Learned estimates of DFT results for possibly hypothetical materials (not first-principles results).

formula  theory  interfacial energy σ [J/m²]
CdTe(110) with a NiGe overlayer  ML-DFT (r2SCAN)  1.1
GaSb(100) with a Ti2Ga3 overlayer  ML-DFT (r2SCAN)  1.0
WSi2 on H-terminated diamond(111)  ML-DFT (r2SCAN)  1.4
NiGe on GaN(10-10)  ML-DFT (r2SCAN)  1.7
InAlP2(001) with a BaSi6 overlayer  ML-DFT (r2SCAN)  -0.7
BeTe(110) with a Hf2Ga3 overlayer  ML-DFT (r2SCAN)  0.9
4H-SiC(0001) with an YCu2 overlayer  ML-DFT (r2SCAN)  1.2
ZnSe(001) with a TiPt8 overlayer  ML-DFT (r2SCAN)  0.9
4H-SiC(0001) with a Pt5Ga3 overlayer  ML-DFT (r2SCAN)  0.8
GdB6 on Si(110)  ML-DFT (r2SCAN)  1.3
AlN(000-1) with a GdB6 overlayer  ML-DFT (r2SCAN)  2.0
Si(100) with a Ni2Ga3 overlayer, with Te segregated at the interface  ML-DFT (r2SCAN)  1.1
AlGaN2(000-1) with a CuS2 overlayer  ML-DFT (r2SCAN)  1.1
GaAs(100) with a Nb3Ge overlayer  ML-DFT (r2SCAN)  0.5
4H-SiC(0001) with an Os overlayer  ML-DFT (r2SCAN)  1.9
NiZn on SiGe(001)  ML-DFT (r2SCAN)  0.5
GaP(110) with an IrGa overlayer  ML-DFT (r2SCAN)  0.8
ZnS(110) with a Re overlayer  ML-DFT (r2SCAN)  1.7
AlP(110) with a W overlayer  ML-DFT (r2SCAN)  1.9
InAlP2(110) with a Hf2Ga overlayer  ML-DFT (r2SCAN)  0.0
ZrGa on ZnO(000-1)  ML-DFT (r2SCAN)  -3.5
AlGaAs2(001) with a TiCr2 overlayer  ML-DFT (r2SCAN)  0.5
CdS(10-10) with a PdPb2 overlayer  ML-DFT (r2SCAN)  0.4
CdZnTe2(001) with a EuSi2 overlayer  ML-DFT (r2SCAN)  -0.5
N-terminated diamond(100) with a Pt5Ga3 overlayer  ML-DFT (r2SCAN)  3.6
BAs(001) with a PtSn2 overlayer  ML-DFT (r2SCAN)  0.7
Ge(110) with an YC2 overlayer  ML-DFT (r2SCAN)  -0.1
BP(110) with a ZrW2 overlayer  ML-DFT (r2SCAN)  0.8
β-Ga2O3(001) with a CoGa overlayer  ML-DFT (r2SCAN)  1.3
Ta3Au on BAs(110)  ML-DFT (r2SCAN)  1.1
Nb2Se3 on c-BN(110)  ML-DFT (r2SCAN)  3.4
Ga2AsP(110) with a LaRu2 overlayer  ML-DFT (r2SCAN)  -1.4